README: all listed values are machine-learned estimates of what the stated method would give and should not be cited as calculations or measurements. Some random noise has been added.

When one H atom in an interstitial position placed at the Sb (arsenic type)-on-SiGe(001) interface (remark: an idealized interface) is treated with ML-predicted r2SCAN, the interfacial segregation energy (energy at the preferred interface site, taking the semiconductor interior as zero) is -0.8 eV.
Density functional theory with ML-predicted r2SCAN puts the dopant segregation energy for a single In atom replacing Si placed at the amorphous Al0.9Mg0.1O1.45-on-SiGe(001) interface (remark: an idealized interface; a learned potential made the glass) at -0.5 eV.
Checked the ML-predicted r2SCAN segregation energy (final minus initial energy as the dopant leaves the semiconductor interior for the best interface site) for one Cr atom in an interstitial position at the interface that Si(111) forms with ScPt3 (remark: an idealized interface) and got -1.2 eV.
With the ML-predicted r2SCAN functional, the segregation energy (best interface site versus semiconductor bulk, negative values favour pile-up) for Sn occupying one Si site at the junction of Ti2In5 and Si(001) (remark: an idealized interface) works out to -0.8 eV.
The interfacial dopant segregation energy obtained with ML-predicted r2SCAN for the As-on-Si substitution placed at the amorphous Ta0.8Zr0.2O2.4-on-SiGe3(001) interface (remark: an idealized interface; a learned potential made the glass) is -0.66 eV.
The ML-predicted r2SCAN functional places the energy of segregation (dopant at the optimal interface site minus dopant in the semiconductor) for a single Zn interstitial at the Si(111) face beneath a layer of Y3Ge5 (AlB2 type with ordered vacancies) (remark: an idealized interface) at -0.8 eV.
In this work, the bulk-to-interface transfer energy (dopant energy at the best interface site minus that in the semiconductor) for Bi on a host lattice site at the interface that Si(111) forms with VGe2 (CrSi2 type) (remark: an idealized interface) at the ML-predicted r2SCAN level is -1.4 eV.
Using ML-predicted r2SCAN, we find that the bulk-to-interface segregation energy for Sb at a site normally held by Si at the interface of Si(001) with an overlayer of CuAl (remark: an idealized interface) is -1.12 eV.
